Surrogate-model predictions

According to estimated r²SCAN+rVV10, Cmcm Pd3Te2(110) on Pm-3m HfRu(111) has a work of separation of 3.5 J m-2.

At the estimated r²SCAN+rVV10 level, cubic LaMg2(111) on a hexagonal Ru(10-10) substrate shows a work of separation of 3.8 J m-2.

At the estimated r²SCAN+rVV10 level, I-42d AgAlS2(110) on P-3m1 ZrSe2(0001) shows a work of separation of 0.2 J m-2.

According to estimated r²SCAN+rVV10, fcc Co(100) on a hexagonal ZnS(10-10) [4H polytype] substrate (remark: this method failed a lab check: work of separation) has a work of separation of 1.5 J m-2.

At the estimated r²SCAN+rVV10 level, cubic RhSi(110) on a tetragonal PtS(110) substrate (remark: this method failed a lab check: work of separation) shows a work of separation of 2 J m-2.

At the estimated r²SCAN+rVV10 level, Immm V3B4(001) on I4/mcm CuAl2(211) shows a work of separation of 4 J m-2.

At the estimated r²SCAN+rVV10 level, hexagonal Li3P(0001) on a rhombohedral CrBr3(0001) substrate shows a work of separation of 0.4 J m-2.

According to estimated r²SCAN+rVV10, tetragonal Ti2N(111) on a trigonal MgBe2N2(10-11) substrate (remark: this method failed a lab check: work of separation) has a work of separation of 2.8 J m-2.

At the estimated r²SCAN+rVV10 level, antiperovskite Ti3InN(100) on a pyrite-type PdAs2(100) substrate shows a work of separation of 3.1 J m-2.

According to estimated r²SCAN+rVV10, trigonal IrGe4(10-11) on a fcc Pt(111) substrate has a work of separation of 3.2 J m-2.

According to estimated r²SCAN+rVV10, tetragonal Sn(100) on a tetragonal Ti2N(111) substrate has a work of separation of 2.6 J m-2.

At the estimated r²SCAN+rVV10 level, rhombohedral InSe(0001) on a trigonal MgI2(0001) substrate shows a work of separation of 0.2 J m-2.

At the estimated r²SCAN+rVV10 level, Cmcm TiSi2(010) on Pnma TaVO5(100) (remark: this method failed a lab check: work of separation) shows a work of separation of 1.1 J m-2.

According to estimated r²SCAN+rVV10, Fm-3m Ni(100) on P63mc PbI2(0001) (remark: this method failed a lab check: work of separation) has a work of separation of 1 J m-2.

According to estimated r²SCAN+rVV10, orthorhombic Cu3Sn(001) on a trigonal SiTe2(0001) substrate has a work of separation of 0.7 J m-2.

At the estimated r²SCAN+rVV10 level, an Al3Sc(111) coating on Sr-terminated SrMoO3(001) (remark: this method has passed no lab check, and failed one on pairs that react) shows a work of separation of 1 J m-2.

At the estimated r²SCAN+rVV10 level, rhombohedral CsICl2(12-32) on an anti-Ruddlesden-Popper Ca4P2O(101) substrate shows a work of separation of 1.2 J m-2.

According to estimated r²SCAN+rVV10, P4/mmm BaNb4O6(001) on Fd-3m Ti2C(100) has a work of separation of 3.6 J m-2.

At the estimated r²SCAN+rVV10 level, Immm V3B4(001) on P21/m HfTe3(001) shows a work of separation of 2.2 J m-2.

At the estimated r²SCAN+rVV10 level, hexagonal Ru2B3(10-11) on a cubic ZrRu(110) substrate shows a work of separation of 5.1 J m-2.

According to estimated r²SCAN+rVV10, Fm-3m La(111) on P-4m2 InGaP2(112) [zincblende (110)] (remark: this method failed a lab check: work of separation) has a work of separation of 2.3 J m-2.

At the estimated r²SCAN+rVV10 level, tetragonal CuInSe2(110) on a cubic PtP2(110) substrate shows a work of separation of 1.5 J m-2.

At the estimated r²SCAN+rVV10 level, trigonal Ti6O(10-10) on a cubic PbSe(100) substrate (remark: this method failed a lab check: work of separation) shows a work of separation of 2.6 J m-2.

At the estimated r²SCAN+rVV10 level, Pbcn W2C(101) on P63/mmc Tc(0001) shows a work of separation of 4.9 J m-2.